Estimates, from a fitted model

Columns: ML-estimated E_g [eV]; ML-estimated α_L [10⁻⁶/K]; ML-estimated atomic volume [Å³]
NaO8S2Sb: 4.6 20.7 13.61
Ag4AsPSe3S2: 1.7 14.7 22.5
CoN3Si6: 1.2 7.4 12.31
K3Rh2S12Sb3: 1.5 21.6 24.6
Mo0.75Rh0.25F4: 1.9 22.2 13.86
Eu0.9Ca0.1Cd2As2: 0.79 13.9 25.2
CeCl6Rb2: 2.9 29.0 30.8
Sn0.8Ba0.2F2: 4.6 22.6 17.68